# Properties predicted by machine learning for known or invented materials

compound & symmetry & functional & absorptive part ε2 of the complex permittivity for 633 nm light \\
\hline
La2Y2ZnSi & P4/mmm & ML-DFT-r2SCAN & 20.6 \\
CuLa2YZn2 & P4/mmm, no. 123 & ML-DFT-r2SCAN & 18.8 \\
Nd2Fe15Co2 & R-3m & ML-DFT-r2SCAN & 21.0 \\
IrTiV2 & P4/mmm, no. 123 & ML-DFT-r2SCAN & 32.6 \\
Mn6SSn2 & P-62m, no. 189 & ML-DFT-r2SCAN & 18.2 \\
Y4InZn3 & P4/mmm & ML-DFT-r2SCAN & 21.0 \\
MgCu2Te & P4/mmm & ML-DFT-r2SCAN & 18.2 \\
CrNi2RhRu6Tc2 & P4/mmm, no. 123 & ML-DFT-r2SCAN & 44.2 \\